# Neural-network predictions for possibly hypothetical materials (not simulated directly)

With ML-r²SCAN, we obtain for CdSiSbAs (space group #122) a κL (avg., isotopically pure, 300 K, r2SCAN-BTE) of 6.7 W m-1 K-1.
Calculations on Rb4BiSbCl12 (space group #141) (at 300 K) with ML-r²SCAN+rVV10 yield an isotopically pure lattice thermal conductivity of 0.38 W m-1 K-1.
With ML-r²SCAN, we obtain for Ba2FeWO8 (space group #82) (at 300 K) an isotopically pure lattice thermal conductivity of 1.58 W m-1 K-1.
Calculations on Cd2Cr3IrS8 (space group #212) (temperature: 300) with ML-r²SCAN+rVV10 yield a κL (avg., isotopically pure, 300 K, r2SCAN-BTE) of 11.6 W m-1 K-1.
With ML-r²SCAN+rVV10, we obtain for Li2GeTe3 (space group #132) (temperature: 300) a κL (avg., isotopically pure, 300 K, r2SCAN-BTE) of 1.49 W m-1 K-1.
Calculations on KBiS2 (space group C2/m) (at 300 K) with ML-r²SCAN+rVV10 yield an isotopically pure lattice thermal conductivity of 1.63 W m-1 K-1.
Calculations on Sr2CdB6O12 (space group #148) (at 300 K) with ML-r²SCAN yield an isotopically pure lattice thermal conductivity of 2.39 W m-1 K-1.
With ML-r²SCAN, we obtain for Ba5Po2W2O15 (space group #122) a κL (avg., isotopically pure, 300 K, r2SCAN-BTE) of 0.92 W m-1 K-1.